Note: every value here is a machine-learned estimate of the named method's result; none was calculated or measured. Some random noise has been added.

Next is the Cr interstitial located at the Si(001)/Nb3Ge boundary (remark: an idealized interface), where ML-predicted r2SCAN puts the dopant segregation energy (positive if the dopant prefers the semiconductor interior to every interface site) at -2.42 eV.
If you need the bulk-to-interface transfer energy (dopant energy at the best interface site minus that in the semiconductor) for one Mo atom in an interstitial position at the boundary between Si(001) and a film of Nb (bcc) (remark: an idealized interface), ML-predicted r2SCAN gives about -2.29 eV.
The segregation energy (best interface site versus semiconductor bulk, negative values favour pile-up) obtained with ML-predicted r2SCAN for an extra H atom between lattice sites at the interface that SiGe(110) forms with Re (remark: an idealized interface) is about -1.0 eV.
The dopant segregation energy (positive if the dopant prefers the semiconductor interior to every interface site) that ML-predicted r2SCAN assigns to Zn on a host lattice site in the interfacial region of Pd3B (relaxed from COD 1511295)/Si(001) (remark: an idealized interface) is -2.0 eV.
